compound, space group, case, method, remark, result
Ga6Sb17Se77 glass, -, -, ML-r2SCAN+rVV10, a learned potential made the glass, per-atom formation energy -0.11 eV atom⁻¹
ZrMg3O5, "Cmcm, No. 63", -, ML-r2SCAN+U, -, rigidity modulus 90 GPa
HfCo/a-HfO2, -, -, ML-r2SCAN meta-GGA, a learned potential made the glass, W_sep (unrelaxed) 3.56 J/m²
Ga6Y17GdO36, "P1, No. 1", -, ML-r2SCAN meta-GGA, -, ε_∞ 3.85
AuMgF6, "R-3, No. 148", "(10-11) slab, from the bulk band edges", ML-HSE06 hybrid DFT, -, IP 10.34 eV
GaGe6S8, "R-3, No. 148", (0001) slab, ML-RPBE, -, adsorption energy of atomic hydrogen at the GGA-RPBE level -0.13 eV
SrHf0.25Ge0.75O3/PbZrO3 on SrSnO3(001), -, -, an ML model of a dielectric-dependent hybrid + spin-orbit coupling, this method failed a lab check, ΔE_v (first layer relative to the second layer) -0.82 eV
72.6SiO2·23.6Ta2O5·3.8Al2O3 glass, -, -, an ML model of a learned potential, -, specific mass 3.95 g/cm3
Ti2Ba5N6, "P-1, No. 2", -, ML-r2SCAN meta-GGA, -, compression modulus 65 GPa
NbYMg2O6, "P2_1/c, No. 14", (112) slab, ML-r2SCAN meta-GGA, -, IP 6.47 eV
Ga4Sb12Se84 glass, -, -, an ML model of a learned potential, -, specific mass 4.53 g/cm3
HfRh3 on 6H-SiC(0001), -, -, ML-r2SCAN meta-GGA, -, specific interfacial energy 0.90 J/m²
1T-TaSe2/single-layer ZrNCl junction, -, -, ML-r2SCAN+rVV10 with HSE06 band edges, this method failed a lab check, electron injection barrier 0.43 eV
CuZn(110)/LiF(001), -, -, ML-r2SCAN+rVV10, this method failed a lab check, interfacial work of separation 0.31 J/m²
La5Si3, "C2/m, No. 12", -, ML-r2SCAN meta-GGA, -, plasma frequency 1.68 eV
MoNb4N3, "I4mm, No. 107", -, ML-r2SCAN meta-GGA, -, intrinsic resistivity at 300 K 26.4 micro-ohm cm
Hf2Cu2O5, "C2/c, No. 15", "(100) slab, from the bulk band edges", ML-r2SCAN meta-GGA, -, IP 5.16 eV
Rh alloyed with Ni (T = 700 K), -, -, ML-r2SCAN meta-GGA, -, grain boundary segregation free energy -0.21 eV
RuGaNa4O6, "P2_1, No. 4", -, ML-r2SCAN meta-GGA, -, electron band mass 12.7 mₑ
Sn2LiF9, "P-3c1, No. 165", -, ML-r2SCAN meta-GGA, -, estimated E_g 5.29 eV
Al3Rb4Ge3O12Cl, "P-43n, No. 218", T = 300 K, ML-r2SCAN meta-GGA, -, lattice thermal conductivity without isotope scattering 1.84 W m-1 K-1
Pr5Ti2O17S3F, "P-1, No. 2", "O interstitial, in the growth environment that most promotes this defect", ML-r2SCAN with HSE06 band edges, further charges may be stable, defect formation energy at mid-gap 1.66 eV
HgAuSrTlAs2, "Pmma, No. 51", -, ML-r2SCAN+rVV10, -, estimated E_g 0.00 eV
In12CuCa4, "Im-3m, No. 229", -, ML-r2SCAN meta-GGA, -, formation energy -0.37 eV atom⁻¹